Properties predicted by machine learning (not calculations)

crystal, space group, system, functional, remark, result
rhombohedral SrBaAsI, R3m, -, ML-r2SCAN with spin–orbit coupling, -, linear spin-splitting coefficient for holes 0.0852 eV Å
hexagonal Sr2Ga3SiRu6, P6/mmm, -, ML-DFT (r2SCAN), -, imaginary dielectric function ε_2 (interband only) at 3 eV 9.6
orthorhombic SrTaO5Al, Pbcm, -, ML-DFT (r2SCAN), -, energy separation between the two highest valence bands 0.002 eV
rhombohedral AuNi3Ge6, R-3m, -, ML-DFT (r2SCAN), -, unscreened free-electron (Drude) plasma energy 5.30 eV
rhombohedral In4CdP4Se, R3m, substitutional C impurity at the P site (C_P), ML-DD-RSH-CAM, further charges may be stable, transition level ε(-1/0) measured down from the CBM 1.26 eV
rhombohedral Be4HgTe4, R3m, (01-15) surface, ML-DFT (r2SCAN), -, isotropic part of the surface stress tensor (positive for tension) 0.29 N/m
KZn4ScO6, Pn-3m, -, ML-hybrid DFT (HSE06), -, predicted minimum direct energy gap 3.33 eV
orthorhombic Cd2CaAlO6, Pmc2_1, -, ML-r2SCAN+U shifted to the HSE06 gap, -, α_dir(589 nm) 0.4 per μm
Cs3PtBr5, P4/mbm, -, ML-r2SCAN+rVV10, -, energy of cohesion 3.21 eV per atom
Ba7Mg2Mn2Au3S3, P1, -, ML-DFT (r2SCAN), -, C11 52 GPa
rhombohedral SrSiSbN3, R-3m, -, ML-DFT (r2SCAN), -, C13 35 GPa
monoclinic Cs2Sb4S7, P2_1/c, at 300 K, ML-DFT (r2SCAN), -, median group velocity of heat-carrying phonons 1.43 km/s